Surrogate-model predictions

tetragonal Zr2Ni(110) grown on trigonal Co2AlSi2(0001) / surrogate r2SCAN+rVV10 / W_sep 4 J m-2
Pm-3m LaCd(110) on P-421c Pd4Se(110) / surrogate r2SCAN+rVV10 / W_sep 3.59 J m-2
body-centered cubic lithium(110) grown on hexagonal ZrNi3(0001) / surrogate r2SCAN+rVV10 / W_sep 2.19 J m-2
I4/mcm Hf2Ge(101) on P63/mmc InGaO3(10-10) / surrogate r2SCAN+rVV10 (remark: this method failed a lab check: work of separation) / W_sep 2.6 J m-2
tetragonal tungsten disilicide (110) grown on silica(100) (P4_32_12) / surrogate r2SCAN+rVV10 (remark: this method failed a lab check: work of separation) / W_sep 2.76 J m-2
titanium dioxide (001) (brookite structure)/nickel monoaluminide (110) interface / surrogate r2SCAN+rVV10 (remark: this method failed a lab check: a work of adhesion's change between two substrates) / W_sep 1.29 J m-2
orthorhombic perovskite SRO(010) grown on cubic YZn(100) / surrogate r2SCAN+rVV10 / W_sep 5.39 J m-2
α-Al(100) grown on trigonal neodymium oxyselenide (01-11) / surrogate r2SCAN+rVV10 (remark: this method failed a lab check: work of separation) / W_sep 0.88 J m-2
C2/m CoGe(110) on Pnma Nb2C(201) / surrogate r2SCAN+rVV10 / W_sep 4.24 J m-2
niobium nitride (001) (rock salt type)/iridium(111) interface / surrogate r2SCAN+rVV10 (remark: this method has passed no lab check, and failed one on pairs that react) / W_sep 3.76 J m-2
FeSi-type PdGa(100) grown on monoclinic Pt5Se4(001) / surrogate r2SCAN+rVV10 / W_sep 1.49 J m-2
cubic AuZn(100) grown on orthorhombic titanium monosilicide (110) / surrogate r2SCAN+rVV10 / W_sep 2.33 J m-2
Pm-3m HoHg(110) on I-43d Bi4Ge3O12(110) / surrogate r2SCAN+rVV10 (remark: this method failed a lab check: work of separation) / W_sep 2.88 J m-2
cubic LaCd(110) grown on fluorite-type radium fluoride (111) / surrogate r2SCAN+rVV10 (remark: this method failed a lab check: work of separation) / W_sep 0.78 J m-2
rhombohedral thallium bismuth sulfide (0001) grown on orthorhombic Sr2SnS4(100) / surrogate r2SCAN+rVV10 / W_sep 0.55 J m-2
tetragonal Hf3Ge2(111) grown on hexagonal close-packed lutetium(10-11) / surrogate r2SCAN+rVV10 / W_sep 3.21 J m-2
cubic cadmium telluride (110) grown on cubic cadmium sulfide (110) / surrogate r2SCAN+rVV10 / W_sep 0.3 J m-2
pyrite-type platinum diarsenide (100) grown on tetragonal cadmium tin phosphide (100) / surrogate r2SCAN+rVV10 / W_sep 1.26 J m-2
hexagonal cobalt(0001) grown on cubic Pd13Te3(100) / surrogate r2SCAN+rVV10 / W_sep 3.05 J m-2
titanium disilicide (010) (C54 structure)/iron(110) interface / surrogate r2SCAN+rVV10 (remark: this method has passed no lab check, and failed one on pairs that react) / W_sep 4.05 J m-2
lanthanum phosphate (001) (monazite type)/hafnium(0001) interface / surrogate r2SCAN+rVV10 (remark: this method failed a lab check: a work of adhesion's change between two substrates) / W_sep 1.39 J m-2
CuAu-type NbIr(110) grown on tetragonal copper(I) sulfide (100) / surrogate r2SCAN+rVV10 (remark: this method failed a lab check: work of separation) / W_sep 2.23 J m-2
tetragonal TaRu(101) grown on orthorhombic calcium chloride (100) / surrogate r2SCAN+rVV10 (remark: this method failed a lab check: work of separation) / W_sep 0.78 J m-2
C15 PrPt2(110) grown on hexagonal magnesium diboride (0001) / surrogate r2SCAN+rVV10 / W_sep 4.05 J m-2